Machine-learning estimates, not calculations

| crystal | symmetry | case | functional | remark | result |
|---|---|---|---|---|---|
| sapphire (Al2O3) | - | lanthanum in place of one aluminum atom next to a chromium atom at an interstitial site | estimated HSE06 | - | binding energy associated with La_Al(0) + Cr_i(-1) → La_Al–Cr_i(-1) 0.62 eV |
| m-ZrO2 | - | nearest-neighbor pair of a Ni_i interstitial and strontium at a zirconium site | surrogate HSE06 | - | fixed-charge binding energy for Sr_Zr(-1) + Ni_i(+2) → Sr_Zr–Ni_i(+1) 1.4 eV |
| bixbyite In2O3 | - | first-neighbour pair formed by one Mn atom in an interstitial position and Mg on the In sublattice | ML-predicted HSE06 | - | reaction energy gain for Mg_In(-1) + Mn_i(+1) → Mg_In–Mn_i(0) 0.94 eV |
| alpha-quartz SiO2 | - | single Li interstitial as a nearest neighbour of a single Sr atom replacing Si | ML-HSE06 | - | binding energy of the pair in charge state 0 2.01 eV |
| wurtzite AlN | - | Zn replacing an Al atom beside a Si atom occupying a N site | estimated HSE06 | - | defect-pair binding energy for Si_N(-1) + Zn_Al(-1) → Si_N–Zn_Al(-2) -0.35 eV |
| SiGe, ordered as zinc blende (the real alloy is random) | - | single Ni atom replacing Si as a nearest neighbour of Al substituting for Ge | surrogate HSE06 | shallow levels aren't counted | transition level above valence band (-1/-2) 0.91 eV |
| 4H-SiC | P63mc | Nb_Si substitution next to substitutional zinc on the carbon sublattice | ML-estimated HSE06 | - | pair binding energy (Nb_Si(+1) + Zn_C(0) → Nb_Si–Zn_C(+1)) 1.21 eV |
| wurtzite GaN | - | Hf on Ga's site next to Na on Ga's site | ML-predicted HSE06 | shallow levels aren't counted | transition level for +1/0 relative to the VBM 0.21 eV |
| silicon | - | defect pair of an interstitial vanadium atom and a native silicon interstitial | ML-estimated HSE06 | - | association energy (energy cost of separating the pair) for Fermi level at the conduction band minimum 2.45 eV |
| rock-salt MgO | - | La atom occupying a Mg site next to a V_Mg vacancy | ML-predicted HSE06 | - | binding energy (positive if they attract) (La_Mg(+1) + v_Mg(0) → La_Mg–v_Mg(+1)) 0.72 eV |
| anatase TiO2 | - | extra C atom between lattice sites in the first coordination shell of the Mn-on-Ti substitution | estimated HSE06 | shallow levels aren't counted | ε(+4/+3) measured down from the conduction band edge 2.11 eV |
| GaAs | F-43m | -1 state of vacancy-mediated F_As (V_As partner), zinc-blende | ML-estimated r2SCAN | - | long-range migration barrier 2.48 eV |
| β-Ga2O3 | - | F_O-Cu_i complex | surrogate HSE06 | shallow levels aren't counted | E(+2/0) − E_VBM 3.56 eV |
| monoclinic HfO2 | - | first-neighbour pair formed by substitutional As on the Hf site and As at a site normally held by Hf | ML-estimated HSE06 | - | charge-neutral pair binding energy 1.22 eV |
| rutile GeO2 | P42/mnm | single Sb atom replacing Ge with the C_O substitutional defect as its nearest neighbour | ML-predicted HSE06 | - | pair binding energy at total charge +5 -0.86 eV |
| Si3N4 | - | +2 state of vacancy-assisted C on N sites (with V_N), β-phase | ML-HSE06 | - | rate-limiting migration barrier 4.04 eV |
| bixbyite Sc2O3 | - | Al_Sc-Li_i complex | ML-HSE06 | shallow levels aren't counted | transition level below conduction band (+1/0) 0.43 eV |
| Hf0.5Zr0.5O2 in hafnia's polar orthorhombic form, with Hf and Zr in alternate (001) planes | - | complex of the Zn-on-Hf substitution and the Mn_Zr substitutional defect at nearest-neighbour separation | estimated HSE06 | shallow levels aren't counted | E_C − ε(+2/+1) 5.1 eV |
| germanium | - | Ti in interstitial configuration carrying total charge 0 | surrogate r2SCAN | - | rate-limiting migration barrier 1.2 eV |
| 2H-WSe2 | P63/mmc | interstitial Co next to interstitial Na | surrogate HSE06 | - | energy lowering upon pairing, Co_i(+1) + Na_i(+1) → Co_i–Na_i(+2) -0.35 eV |
| 2H-MoS2 | P63/mmc | titanium replacing a molybdenum atom beside silicon substituting for molybdenum | estimated HSE06 | shallow levels aren't counted | location of ε(0/-1) above the valence band edge 0.06 eV |
| h-BN | P63/mmc | niobium atom occupying a boron site next to interstitial chromium | surrogate HSE06 | shallow levels aren't counted | ε(+2/+1) above the valence band maximum 1.82 eV |
| HfSiO4 | I41/amd | beryllium replacing a hafnium atom paired with sodium substituting for hafnium | estimated HSE06 | - | binding energy associated with Be_Hf(-2) + Na_Hf(-2) → Be_Hf–Na_Hf(-4) -0.21 eV |
| hexagonal La2O3 | P-3m1 | vacant La site paired with one Br atom in place of a host O atom at nearest-neighbour distance | estimated HSE06 | - | binding energy (positive if they attract) (Br_O(+2) + v_La(0) → Br_O–v_La(+2)) 2.77 eV |